Output of a DFT surrogate (not simulated directly).

| Formula | Space group | Theory | R(450 nm) [%] |
|---|---|---|---|
| MgRh$_{2}$Zn$_{6}$ | C2/m, no. 12 | ML-r²SCAN | 51.0 |
| Ta4SiC2P | Fm-3m | ML-r²SCAN | 51.9 |
| Ba$_{2}$Ge$_{10}$Rh$_{5}$Sn$_{3}$ | P6/mmm, no. 191 | ML-r²SCAN | 53.8 |
| AgIr$_{4}$Sn | F$\bar{4}$3m, no. 216 | ML-r²SCAN | 63.8 |
| Au$_{10}$NiSn$_{2}$ | Fmmm, no. 69 | ML-r²SCAN | 60.7 |
| Sc5Pd2La5 | C2/m | ML-r²SCAN | 53.1 |
| Fe$_{2}$Ga$_{2}$NbTa$_{2}$V | F$\bar{4}$3m, no. 216 | ML-r²SCAN | 54.6 |
| Yb2TeS4 | Fd-3m | ML-r²SCAN+rVV10 | 19.5 |